Estimates, from a fitted model

Columns: ML-estimated band gap [electronvolts]; ML-estimated static relative permittivity; ML-estimated melting point [K]
RbBaN3O3, 3.30 7.0 829
Ge0.95Si0.05S, 1.68 18.5 872
PSe0.99S1.01, 2.58 7.2 587
Cd0.1In0.9Te0.07As0.93, 0.52 15.5 1093
Ba2InAsSe5, 2.01 18.7 1143
W0.05S0.95O3 (P212121), 3.56 5.3 384
CsGe2InO6, 4.21 8.6 1607
monoclinic K2GeC4I2N4 (P2_1/c), 3.99 5.4 501
EuAsS3, 1.58 14.3 1074
BaGe2H2O6, 4.93 8.6 1081
Rb2CuGa3Se6, 1.72 9.0 1097
Ho2Pt2O7, 2.08 13.4 2052
Ho(ScS2)3, 1.83 19.9 1775
GaBiSeF4, 2.88 16.1 887
Ge0.98Co0.02O2, 4.40 9.4 1435
RbTcH6O7, 3.83 5.1 508